formula & symmetry & system & functional & remark & result \\
\hline
amorphous Sb-Te-Ge (42 at.% Te and 8 at.% Ge, balance Sb) & - & - & ML-r2SCAN+rVV10 & a learned potential made the glass & modulus of elasticity 25 GPa \\
amorphous Ni$_4$H (2.789 g/cc) & - & - & ML-r2SCAN+rVV10 & a learned potential made the glass & ΔE$_{form}$ 0.3 eV per atom \\
monoclinic Ge$_3$Cr$_2$O$_8$(TeO$_3$) & C2/m, no. 12 & temp. 300 K & ML-r2SCAN+U & - & lattice thermal conductivity κ$_{pure}$ of isotopically pure material 8 W/(m·K) \\
HfO$_2$–AgTi interface & - & - & ML-r2SCAN & a learned potential made the glass & work of separation W$_{sep}$ without relaxation 2.2 J m-2 \\
TlO(OH) & Pnma & - & ML-r2SCAN & - & electron band mass 0.20 mₑ \\
orthorhombic K$_7$Rb$_{14}$YCo$_8$F$_{48}$ & Immm, no. 71 & - & ML-r2SCAN+U & - & estimated band gap E$_g$ 2.3 eV \\
monoclinic Nb$_3$O$_2$Te$_4$(10$\bar{1}$) slab & C2/m, no. 12 & - & ML-r2SCAN & - & electron work function 4.9 eV \\
trigonal V$_{14}$Te$_7$MoO$_{58}$ & P$\bar{3}$, no. 147 & - & ML-r2SCAN & - & bulk elastic modulus 49 GPa \\
tetragonal TiPt$_2$Zn & I4/mmm, no. 139 & - & ML-r2SCAN & - & plasma frequency 2.7 eV \\
dolomite-type MgSn(BO$_3$)$_2$ & - & Rh substituting for Mg ($\mathrm{Rh_{Mg}}$) & ML-r2SCAN with HSE06 band edges & further charges may be stable & E(0/-1) - E$_{VBM}$ 5.3 eV \\
InAlAs2O8 & I-4c2 & - & ML-r2SCAN and r2SCAN+rVV10 & - & high-frequency relative permittivity 3.4 \\
K2Cu(NO3)4 & P21/c & K migration by the vacancy mechanism, charge: 1, path: the easiest & ML-r2SCAN on a learned potential's paths & - & migration energy barrier 0.6 eV \\